Machine-learning estimates, not calculations

* monoclinic ZrO2, complex of one Se atom in place of a host O atom and the Zr monovacancy at nearest-neighbour separation: ML-HSE06 (remark: shallow levels aren't counted) transition level below conduction band (+2/0) 3.26 eV
* 4H-SiC, one Cl atom in place of a host C atom adjacent to interstitial Cu: surrogate HSE06 binding energy with the Fermi level at mid-gap 0.26 eV
* rutile GeO2 (space group P42/mnm), Al_Ge-Cr_i pair: estimated HSE06 binding energy associated with Al_Ge(-1) + Cr_i(+1) → Al_Ge–Cr_i(0) 0.66 eV
* monoclinic HfO2, Ni at an interstitial site with one Sc atom in place of a host Hf atom as its nearest neighbour: estimated HSE06 (remark: shallow levels aren't counted) +1/0 charge-state transition energy above the VBM 2.53 eV
* bulk 2H-MoS2, single Se atom replacing S with the Hf_Mo substitutional defect as its nearest neighbour: ML-HSE06 (remark: shallow levels aren't counted) 0/-1 level, VBM-referenced 0.19 eV
* 2H-WSe2 (space group P63/mmc), vacant W site immediately neighbouring the Al-on-W substitution: estimated HSE06 (remark: shallow levels aren't counted) transition level above valence band (0/-1) 0.43 eV
* tetragonal SrTiO3, nearest-neighbor pair of substitutional Ta on the Ti sublattice and an Ag_Sr substitution: estimated HSE06 (remark: shallow levels aren't counted) position of the +1/0 level above the VBM 0.62 eV
* diamond cubic Si (space group Fd-3m), 1NN complex of substitutional Ge on the Si site with the P-on-Si substitution: ML-predicted HSE06 binding energy (positive if they attract) (between neutral defects) -0.01 eV